Properties predicted by machine learning.

Task: estimate the ML-r2SCAN meta-GGA result for Sc4Ni2PdSi4 (scandium nickel palladium silicide) (space group #12).
Answer: imaginary part of the interband dielectric function at 0.75 eV 32.9